ML estimates for known or invented materials

Crystal; Symmetry; Case; Theory; Remark; Result
BeSiAg2TeSe3; Pma2; -; ML-r²SCAN; -; electronic permittivity by r2SCAN 7.33
a-Se0.46As0.42In0.12; -; -; ML-r²SCAN; a learned potential made the glass; static dielectric constant 15.4
crystalline Ir3Cu electrode on Al2O3; -; -; ML-r²SCAN; "a learned potential made the glass; this method failed a lab check"; effective work function 5.22 eV
film of scheelite-type SrZnF4(112) on cubic ThO2(111); -; -; ML-r2SCAN+rVV10; this method failed a lab check; work of separation 1.33 J/m²
amorphous magnesium scandium oxynitride (Mg0.88Sc0.12O0.669N0.26); -; -; an ML model of a learned potential; -; density 3.03 g/cm³
CuNiGaS3; Pmmn; temperature: 300 K; ML-r²SCAN; -; isotopically pure lattice thermal conductivity 7.9 W/(m K)
CuZnGeSe4; Imma; (110) slab; ML-RPBE; -; adsorption energy of O by RPBE 1.72 eV
Br in Mo at 600 K; -; -; ML-r²SCAN; -; free energy of segregation to grain boundaries -1.75 eV
CrV2S6; P-31m; -; ML-r²SCAN; -; shear modulus 22.8 GPa
amorphous Fe70Ge16Ti14; -; -; ML-r²SCAN; a learned potential made the glass; density 7.22 g/cm³
Bi(0001) on a CaWO4(001) (scheelite type) substrate; -; -; ML-r2SCAN+rVV10 with HSE06 band edges; -; electron barrier 1.23 eV
Na4Sr3Cr4F24; P21/c; -; ML-r2SCAN+U+rVV10; -; shear modulus 21.8 GPa
Ca6La3In4Ag3Sn4; P-3m1; -; ML-PBEsol+SOC; -; phonon-limited resistivity at 300 K 88 μΩ cm
Ce4Co2Sb5; C2/m; (20-1) slab; ML-r²SCAN; -; work function 3.69 eV
K2Mg3I8; C2/m; -; ML-HSE06; -; predicted band gap 4.43 eV
Cu2Fe2Ge4O13; P2_1/m; (001) slab, from the bulk band edges; ML-HSE06; -; ionization energy 9.17 eV
ScBeAs; P-62m; -; ML-HSE06; -; predicted band gap 0.00 eV
ThB6; Pm-3m; -; ML-r²SCAN; -; predicted band gap 0.00 eV
GaP/Al0.9375Ga0.0625As0.5P0.375Sb0.125 on Ge(110); -; -; ML-HSE06+SOC; this method failed a lab check; electron barrier from the first layer into the second -0.11 eV
Sc2(CN2)3; C2/m; C–N antisite pair, charge: 0; ML-r²SCAN; -; energy to exchange two nearby atoms 2.64 eV
BaInCrF6; P3m1; -; ML-r2SCAN+U; without LO-TO splitting; highest zone-center phonon 542 cm⁻¹
amorphous Si62Sc28Ta10 oxynitride with 27% N; -; -; ML-HSE06; a learned potential made the glass; predicted gap with tail states 4.12 eV
a-Ta0.68Ti0.32O2.34; -; -; ML-r²SCAN; a learned potential made the glass; static dielectric constant 21.8
BiRhSbO6; P-31c; V_O^× center, O-rich regime; ML-r²SCAN; -; formation energy 2.50 eV
AlP0.75Sb0.25/Zn0.75Mg0.25S0.75Te0.25 on InP(001); -; -; ML-HSE06+SOC; this method failed a lab check; electron barrier from the first layer into the second 0.22 eV
Co(10-10)–GeSe monolayer interface; -; -; ML-r2SCAN+rVV10; -; unrelaxed work of separation 3.07 J/m²
β-Ga2O3/β-Al0.25In0.5Ga1.25O3 on β-Al0.25Ga1.75O3(−201); -; -; an ML model of a dielectric-dependent hybrid+SOC; this method failed a lab check; electron barrier from the first layer into the second -0.08 eV
TmAgW2O8; P2/c; -; ML-HSE06; 4f levels left out; predicted band gap 3.69 eV
K2NaInSb2; Cmce; (311) slab; ML-r2SCAN+rVV10; -; surface energy 0.44 J/m²
Na3Al3Si3B2H6O18; P3m1; -; ML-r²SCAN; -; electronic permittivity 2.30
CdAl; P4/nmm; (101) slab; ML-r2SCAN+rVV10; -; work function 4.13 eV
DyTe3P4Ir5; P-4m2; (001) slab; ML-BEEF-vdW, on RPBE's structures; -; adsorption energy of H by BEEF-vdW -0.20 eV